Surrogate-model predictions

Compound	Space group	Case	Theory	Remark	Result
2H-WSe2	P63/mmc	complex of substitutional Ni on the W sublattice and Re in place of one W atom	ML-predicted HSE06	shallow levels aren't counted	E(+1/0) − E_VBM 0.17 eV
Cu2O	-	B on interstitial sites in charge state +1, cuprite	ML-estimated r2SCAN	-	long-range migration barrier 0.8 eV
hexagonal La2O3	-	Ta atom at an interstitial site in charge state +3	ML-predicted r2SCAN	-	long-range migration barrier 1.92 eV
CuAu-I ordered InGaAs2	-	Nb on Ga's site next to a vacancy of Ga, an ordered alloy	estimated HSE06	-	pair binding energy at total charge 0 1.32 eV
B4 ZnO	-	Be_i defect with an interstitial Zn atom as its nearest neighbour	ML-HSE06	-	binding energy with the Fermi level at the conduction band's bottom -0.55 eV
α-quartz SiO2	-	B_Si-Sb_Si pair	estimated HSE06	shallow levels aren't counted	+1/0 ionization level above the VBM 0.82 eV
O2Sn	P42/mnm, No. 136	interstitial vanadium diffusion, rutile, +5 charge state	estimated HSE06	-	migration barrier 0.76 eV
4H-SiC	P63mc	Al_C-O_C complex	surrogate HSE06	-	fixed-charge binding energy for Al_C(-1) + O_C(+2) → Al_C–O_C(+1) 1.58 eV